Estimates, from a fitted model

# ML-estimated mean atomic volume [Å³]; ML-estimated shear modulus [GPa]; ML-estimated thermal conductivity [W/(m K)]; ML-estimated linear coefficient of thermal expansion [10⁻⁶/K]; ML-estimated Debye temperature [K]
Cs2Ga3 | 33 11.7 0.90 28.2 166
ScNi12 [Fm-3m] | 11.6 80 56 12.3 448
hexagonal Co$_{0.94}$Rb$_{0.06}$O [P6$_{3}$mc, hexagonal] | 11.2 45.9 5.4 11.1 415
NaFeBP2HO9 | 10.6 41.3 3.41 11.3 535
Ce1 Li1 O2 | 13.1 54 3.10 14.6 423
Al12Cr4Bi2C3O27 | 11.4 64 2.90 6.1 555
F1 N1 O1 Se1 Zr2 | 15.3 60 3.66 7.1 380
Cu$_{0.95}$Ni$_{0.05}$ | 11.7 51 235 16.3 351
Ag2 Hg1 Sn1 Te4 | 32 13.5 0.80 7.0 148
K1 S4 Si1 Sm1 | 25 15.6 1.19 18.2 239
Eu1 Ga1 Ge4 O12 Rb2 | 15.7 32.9 2.40 8.9 351
CsReNClO4 | 21 7.8 1.05 33.6 153
K1 Rh1 S4 Sn1 | 24 17.8 1.86 17.7 227
orthorhombic Cl1 Cu3 O8 Se2 Tb1 [Pmmn, orthorhombic] | 14.4 29.7 1.94 11.7 307
La2 P6 Rh7 | 16.0 78 12.8 11.5 371
orthorhombic H1 O6 P2 Rb1 [Fdd2, orthorhombic] | 14.1 16.2 1.34 25.6 324
InH3N | 12.9 9.3 3.81 24.7 228
Sb1 Se6 Sr2 Yb1 | 27 20.4 0.62 15.1 198
Na1 Nb1 Se6 | 25 11.8 0.98 22.4 181
Co1 Mg2 Mn1 O4 | 10.1 84 6.1 11.3 635
monoclinic C2 Co1 Ir1 O4 Rb8 S2 [P2$_{1}$/c, monoclinic] | 26 11.3 0.89 26.0 182
Dy1 F6 K2 Rb1 | 19.5 16.0 1.54 25.6 263
Ca2 Sb2 Sr1 | 35 19.1 2.97 15.9 223
hexagonal Ca1 Na1 P1 [P$\bar{6}$2m, hexagonal] | 23 31.9 3.30 20.1 410
Al1 O18 P6 Y1 | 13.1 34.9 2.61 12.0 498
Cs5 Te3 | 49 6.2 0.66 34.6 105
Cu3 Eu5 | 30 12.2 4.79 25.7 152
PrNi$_{0.3}$Rh$_{2.7}$C | 14.8 59 6.9 9.3 301
CsCrSb2O7 | 14.7 51 3.06 9.2 365
Ca3 Ge3 K6 O16 Zr2 | 15.6 40.1 1.87 11.2 422
Al1 C1 Cu1 F4 O1 | 12.9 19.6 1.73 16.7 334
Ho6 Mn1 Te2 | 27 32.8 1.35 13.4 197